Provenance: each value below was estimated by a machine-learned model emulating the named method, and none was calculated or measured. Some random noise has been added.

Estimated relaxed film-substrate work of separation for corundum-type Al2O3(11-20) coated with Pt(111), with 14.1 atoms/nm² of S at the boundary (remark: this method failed a lab check: a work of adhesion's change between two substrates) (surrogate r2SCAN+rVV10): 0.7 J/m2.
For the interface between TiAl(101) and baddeleyite-type HfO2(111) containing a sheet density of 6.2e14 O atoms per cm² (remark: not checked against measurements), the surrogate r2SCAN relaxed work of separation is 1.1 J/m2.
Our surrogate r2SCAN estimate of the film-substrate work of separation (including relaxation, with the impurity remaining on the surface where it is more stable) for an interface holding an amount of Cl equivalent to 1/4 ML between TiAl(101) and BeAl2O4(101) (olivine structure) (remark: not checked against measurements) is 0.4 J/m2.
The entry for zircon, ZrSiO4 with an empty O lattice site sitting right next to substitutional Ru on the Zr site records the surrogate HSE06 pair dissociation energy (energy needed to split the neutral pair into isolated neutral defects) as about 3.6 eV.
For the vacancy-dopant cluster SbV in silicon after capturing an interstitial Li atom (remark: all defects neutral), the surrogate HSE06 interstitial-to-cluster binding energy is 1.3 eV.
For Be occupying one Si site at the interface between ZrSi2 (C49) and Si(110) (remark: an idealized interface), the segregation energy (best interface site versus semiconductor bulk, negative values favour pile-up) expected from surrogate r2SCAN is -1.72 eV.
For N occupying one Si site at the interface that SiGe(001) forms with LaIr2 (relaxed from COD 2310884) (remark: an idealized interface), the segregation energy (energy change on moving the dopant from inside the semiconductor to its most stable interface site) expected from surrogate r2SCAN is -3.2 eV.
The surrogate HSE06 result for the neutral-pair binding energy of the nearest-neighbour configuration of a single Co interstitial and the W_i defect in SiC (P63mc) is about 2.2 eV.
The short answer is that the surrogate r2SCAN segregation energy per atom (most stable interface position minus a position inside the semiconductor) for a substitutional Zn atom at the HfRu (relaxed from COD 1538250)/Si(110) interface (remark: an idealized interface) is -2.3 eV.
Surrogate HSE06 pairing energy (isolated neutral defects minus neutral pair, positive if bound) for a complex of Br occupying one N site and one Ge atom in place of a host Si atom at nearest-neighbour separation in β-Si3N4: 1.59 eV.
Property: segregation energy (minimum dopant energy over interface sites minus its energy within the semiconductor); system: a single W interstitial at the junction of HfZn2 and Si(001) (remark: an idealized interface); surrogate r2SCAN value: -2.85 eV.
Note that the surrogate HSE06 neutral-state binding energy for the 1NN complex of the Mo_Ge substitutional defect with the Si_Ge substitutional defect in germanium is about 0.6 eV.
The table lists the surrogate r2SCAN segregation energy per atom (most stable interface position minus a position inside the semiconductor) for substitutional N at the buried interface of ErZn12-covered SiGe(110) (remark: an idealized interface) as -1.81 eV.
We report the surrogate HSE06 pair binding energy for an interstitial Na atom directly beside one In atom in place of a host Ge atom in SiGe, ordered as zinc blende (the real alloy is random) (remark: all defects neutral) as about 1.7 eV.
Estimated work of separation for the Cr(110)/NiGe(210) (MnP structure) interface after the addition of Ti at 0.44 monolayer coverage (remark: not checked against measurements) (surrogate r2SCAN): 4.0 J/m2.
If surrogate HSE06 is used for H substituting for S adjacent to one Sb atom in place of a host Zn atom in zinc-blende ZnS, the resulting binding energy (energy released when two neutral defects form a neutral pair) is 3.1 eV.
The surrogate HSE06 prediction for the pair stabilization energy (energy saved by combining two neutral defects into a neutral complex) of AlAs (F-43m) containing an interstitial Co atom and one Sc atom in place of a host Al atom as nearest neighbours is about 0.7 eV.
The surrogate HSE06 prediction for the defect-defect binding energy of Si with As at a site normally held by Si sitting right next to one Zr atom in an interstitial position (remark: all defects neutral) is 0.5 eV.
